| formula | space group | theory | remark | result |
|---|---|---|---|---|
| amorphous Hf81Pb19 oxide | - | ML-r2SCAN+rVV10 | a learned potential made the glass | density 9.2 g/cm³ |
| CaHoTm3Mg3 | P4mm | ML-r²SCAN | - | resistivity at 300 K 50 μΩ cm |